crystal & space group & system & method & remark & result \\
\hline
hexagonal tungsten sulfide selenide (WSeS) & P6₃mc, #186 & interstitial H & ML-r2SCAN+rVV10 with HSE06 band edges & further charges may be stable & (0/-) charge transition level above the VBM 1.3 eV \\
monolayer SnS2 on Rh(100) & - & - & ML-r2SCAN+rVV10 with HSE06 band edges & this method failed a lab check & φ_Bn 0.7 eV \\